ML estimates for materials that may not exist (not first-principles results):

| compound | space group | method | result |
|---|---|---|---|
| Li2FeO4 | Fd-3m | ML-r2SCAN+rVV10 | effective mass of holes 2.86 m₀ |
| rhombohedral BaSr2TeO6 | R-3 | ML-r²SCAN | effective mass of holes 3.23 m₀ |
| trigonal RbPSeS2 | P-3m1 | ML-r2SCAN+rVV10 | effective mass of holes 1.21 m₀ |
| hexagonal O13H12Br2N2Zn | P63mc | ML-r2SCAN+rVV10 | effective mass of holes 11.4 m₀ |
| monoclinic Sc3GaCo8Bi4O24 | P21 | ML-r²SCAN | effective mass of holes 8.2 m₀ |
| Ba2HfGeO6 | I4/m | ML-r2SCAN, averaged at 300 K, over all directions | mean hole effective mass mh* 1.97 m₀ |
| CdHPO4 | P1 | ML-r²SCAN | effective mass of holes 4.5 m₀ |
| Rb3CdInTe10 | P21 | ML-r²SCAN | effective mass of holes 1.49 m₀ |
| YInO3 | Pnma | ML-r2SCAN+rVV10, averaged at 300 K | mean hole effective mass mh* 1.60 m₀ |
| monoclinic CsCu2BrCl2 | P21/m | ML-r2SCAN+rVV10 | effective mass of holes 8.6 m₀ |
| SrMgCdCl6 | P-31c | ML-r2SCAN+rVV10 | effective mass of holes 6.3 m₀ |
| Ni2V4MoO15 | C2/m | ML-r²SCAN | effective mass of holes 4.9 m₀ |
| rhombohedral Ba2AuO2Cl | R-3m | ML-r2SCAN+rVV10 | effective mass of holes 9.3 m₀ |
| trigonal RbLiCeCl6 | P-31c | ML-r2SCAN+rVV10 | effective mass of holes 15.1 m₀ |
| orthorhombic RbScO2 | P212121 | ML-r²SCAN | effective mass of holes 5.8 m₀ |
| PbCu2GeS4 | I-42m | ML-r²SCAN | effective mass of holes 0.91 m₀ |
| tetragonal CdAl2GeP4 | I-42m | ML-r²SCAN | effective mass of holes 0.53 m₀ |
| triclinic Cs7ThCdPPt3Se38 | P-1 | ML-r2SCAN+rVV10 | effective mass of holes 6.4 m₀ |
| monoclinic In2MnO4 | P2/c | ML-r2SCAN+rVV10, averaged at 300 K | mean hole effective mass mh* 4.8 m₀ |
| triclinic Li2CrSi4O10 | P-1 | ML-r2SCAN+U | effective mass of holes 28.0 m₀ |
| triclinic CsAsH | P1 | ML-r2SCAN+rVV10 | effective mass of holes 1.73 m₀ |
| hexagonal Ra2CePtO6 | P63/mmc | ML-r2SCAN+U | effective mass of holes 2.92 m₀ |
| monoclinic Na2CdSnSe4 | Cm | ML-r2SCAN+rVV10 | effective mass of holes 0.95 m₀ |
| orthorhombic K4IrCuSn9 | Fmm2 | ML-r2SCAN+rVV10 | effective mass of holes 0.78 m₀ |